ML-r²SCAN+rVV10 predicts that amorphous Si62P21B17 oxide (remark: a learned potential made the glass) has a dens. of 2.2 g/cc.

ML-r²SCAN+rVV10 predicts that a-Si0.16As0.56Te0.28 (remark: a learned potential made the glass) has a dens. of 4.7 g/cc.

ML-r²SCAN+rVV10 predicts that a-La0.43Ga0.21In0.2Sn0.16O1.58 (remark: a learned potential made the glass) has a dens. of 6.2 g/cc.

ML-r²SCAN+rVV10 predicts that a-Zn0.36Ge0.3Sn0.25Ga0.09O1.595 (remark: a learned potential made the glass) has a dens. of 5.5 g/cc.

ML-r²SCAN+rVV10 predicts that a-Hf0.62Ta0.29Ti0.09O2.145 (remark: a learned potential made the glass) has a dens. of 8.5 g/cc.

ML-r²SCAN+rVV10 predicts that a-Mg0.1Sb0.05Se0.85 (remark: a learned potential made the glass) has a dens. of 4.3 g/cc.

ML-r²SCAN+rVV10 gives a-Si0.64Li0.28B0.08O1.54 (remark: a learned potential made the glass) a dens. of 2.3 g/cc.

ML-r²SCAN+rVV10 gives amorphous Ge24Ga10Te38S28 (remark: a learned potential made the glass) a dens. of 4.6 g/cc.

ML-r²SCAN+rVV10 gives a-Ti0.56Ta0.34Nb0.1O2.22 (remark: a learned potential made the glass) a dens. of 5.5 g/cc.

ML-r²SCAN+rVV10 gives a-Hf0.62Si0.27La0.11O1.945 (remark: a learned potential made the glass) a dens. of 7.1 g/cc.

ML-r²SCAN+rVV10 gives a-Ti0.51Nb0.28Zn0.21O1.93 (remark: a learned potential made the glass) a dens. of 4.5 g/cc.

ML-r²SCAN+rVV10 predicts that a-La0.51Al0.49O1.5 (remark: a learned potential made the glass) has a dens. of 5.0 g/cc.

ML-DFT-r2SCAN predicts that Co0.67Zr0.33 metallic glass (remark: a learned potential made the glass) has a dens. of 8.0 g/cc.

ML-r²SCAN+rVV10 gives amorphous tellurium boron lanthanum oxynitride (B/(Te+B+La) = 0.26, La/(Te+B+La) = 0.21, N/(N+O) = 0.51) (remark: a learned potential made the glass) a dens. of 5.1 g/cc.

ML-r²SCAN+rVV10 predicts that amorphous Sn54Mo24Si22 oxide (remark: a learned potential made the glass) has a dens. of 5.2 g/cc.

ML-r²SCAN+rVV10 predicts that amorphous (SnO2)0.612(HfO2)0.214(MgO)0.153(In2O3)0.02 (remark: a learned potential made the glass) has a dens. of 6.9 g/cc.

ML-r²SCAN+rVV10 predicts that amorphous zirconium niobium oxynitride (Nb/(Zr+Nb) = 0.3, N/(N+O) = 0.28) (remark: a learned potential made the glass) has a dens. of 5.5 g/cc.

ML-r²SCAN+rVV10 gives amorphous S69Y16Zr15 oxide (remark: a learned potential made the glass) a dens. of 3.5 g/cc.

ML-r²SCAN+rVV10 predicts that a-Te0.78S0.22 (remark: a learned potential made the glass) has a dens. of 5.2 g/cc.

ML-r²SCAN+rVV10 predicts that amorphous In28Ge3Te69 (remark: a learned potential made the glass) has a dens. of 5.7 g/cc.

ML-r²SCAN+rVV10 gives a-Ge0.29Te0.05Se0.66 (remark: a learned potential made the glass) a dens. of 4.2 g/cc.

ML-DFT-r2SCAN predicts that amorphous Ir80B10W10 (remark: a learned potential made the glass) has a dens. of 15.9 g/cc.

ML-r²SCAN+rVV10 predicts that amorphous P76Ga15Zn9 oxide (remark: a learned potential made the glass) has a dens. of 2.8 g/cc.

ML-r²SCAN+rVV10 predicts that a-Si0.85Mg0.09Ti0.06O1.91 (remark: a learned potential made the glass) has a dens. of 2.3 g/cc.